Estimates, from a fitted model

compound | ML-estimated lattice thermal conductivity κ_L [W/(m K)]
SiBiSe3 1.28
YbCd2Bi2 [P-3m1] 1.65
InAlSb2 9.0
Mn3P11 29.8
Ca3GaSb3 1.29
SbPSe4 0.77
Nd0.98Sc1.02O3 3.96
EuPd2Bi2 [#164] 1.27